Estimated by a model fitted to DFT

ML-predicted r2SCAN+rVV10 run on film of Ni3Sn4 (001) on rubidium azide (001) (remark: this method failed a lab check: work of separation) finished: interfacial work of separation = 0.5 J/m2
ML-predicted r2SCAN+rVV10 run on P63/mmc RhTe(10-10) on P21/c SrNb2O6(010) (remark: this method failed a lab check: work of separation) finished: interfacial work of separation = 0.4 J/m2
ML-predicted r2SCAN+rVV10 run on film of ditantalum nitride (0001) on Ir3Si (101) finished: interfacial work of separation = 6.7 J/m2
ML-predicted r2SCAN+rVV10 run on Pt3Sn (111) in contact with diamond-type carbon (111) (remark: this method failed its lab check) finished: interfacial work of separation = 1.4 J/m2
ML-predicted r2SCAN+rVV10 run on film of ThRh3 (100) on LaZn5 (10-10) finished: interfacial work of separation = 4.5 J/m2
ML-predicted r2SCAN+rVV10 run on film of neodymium antimonide (100) on SrMg (110) finished: interfacial work of separation = 0.9 J/m2
ML-predicted r2SCAN+rVV10 run on film of YZn (100) on tetragonal molybdenum dioxide (001) finished: interfacial work of separation = 3.9 J/m2
ML-predicted r2SCAN+rVV10 run on Fddd TiSi2(010) on I4/mcm TlInTe2(100) (remark: this method failed a lab check: work of separation) finished: interfacial work of separation = 0.9 J/m2